# Machine-learning estimates for known or invented materials (not first-principles results)

[ML-DFT-r2SCAN] tetragonal AlPd4Ca2B3 (P-4m2): spectral width of the indefinite-permittivity range = 0.00 eV